Formula	Symmetry	Method	Formation energy from the elements [eV/atom]
MgBa₂Te₃	Cc, no. 9	ML-HSEsol	-1.7
LiNbO₃	R3m, no. 160	ML-r2SCAN	-2.7
BaTa₂MnN	Pm3̄m, no. 221	ML-r2SCAN	-0.3
Cd3Sn3As2Au4S12	P2/c	ML-rev-vdW-DF2	-0.3
U₂Tc₃Ge₅	P4/mnc, no. 128	ML-r2SCAN	-0.4
Na₆CoS₄	P6₃mc, no. 186	ML-PBEsol	-0.9
LaNa₃S₃	R3̄, no. 148	ML-HSE06	-1.7
GeSnTe4	C2/m	ML-r2SCAN+rVV10	0.0